A fitted model's guesses for possibly hypothetical materials.

- GeSbSe glass (atomic ratio Ge:Sb:Se = 25:19:56): ML-r2SCAN with HSE06's shift (remark: a learned potential made the glass; this method failed a lab check) predicted Tauc gap 1.16 eV
- SnGeTeSe glass (atomic ratio Sn:Ge:Te:Se = 5:20:4:71): ML-r2SCAN with HSE06's shift (remark: a learned potential made the glass; this method failed a lab check) predicted Tauc gap 1.52 eV
- B28.9Li11.4Si3.5O56.1 glass: ML-r2SCAN with HSE06's shift (remark: a learned potential made the glass; this method failed a lab check) predicted Tauc gap 7.46 eV
- Si–Ba–Al–O–N glass (30.3 at.% Si, 9.2 at.% Ba, 4.4 at.% Al, 15.1 at.% O and 40.9 at.% N): ML-r2SCAN with HSE06's shift (remark: a learned potential made the glass; this method failed a lab check) predicted Tauc gap 4.18 eV
- GeSbP glass (atomic ratio Ge:Sb:P = 11:37:52): ML-r2SCAN with HSE06's shift (remark: a learned potential made the glass; this method failed a lab check) predicted Tauc gap 0.50 eV
- Hf27.1Ca7.1Si1.4O64.3 glass: ML-r2SCAN with HSE06's shift (remark: a learned potential made the glass; this method failed a lab check) predicted Tauc gap 5.61 eV
- amorphous In49Sn38W13 oxide: ML-r2SCAN with HSE06's shift (remark: a learned potential made the glass; this method failed a lab check) predicted Tauc gap 2.96 eV
- Hf20.1Nb6.2Sr5.5Al2.8O65.4 glass: ML-r2SCAN with HSE06's shift (remark: a learned potential made the glass; this method failed a lab check) predicted Tauc gap 4.58 eV
- Mg22.4Zr18.4O59.2 glass: ML-r2SCAN with HSE06's shift (remark: a learned potential made the glass; this method failed a lab check) predicted Tauc gap 5.31 eV
- Bi–Al–La–O–N glass (23.3 at.% Bi, 9.5 at.% Al, 8.7 at.% La, 50.9 at.% O and 7.6 at.% N): ML-r2SCAN with HSE06's shift (remark: a learned potential made the glass; this method failed a lab check) predicted Tauc gap 3.00 eV
- Mg14.5Ge11B10.2P3.5O60.7 glass: ML-r2SCAN with HSE06's shift (remark: a learned potential made the glass; this method failed a lab check) predicted Tauc gap 5.08 eV
- Hf26.1Y8.7O65.2 glass: ML-r2SCAN with HSE06's shift (remark: a learned potential made the glass; this method failed a lab check) predicted Tauc gap 5.50 eV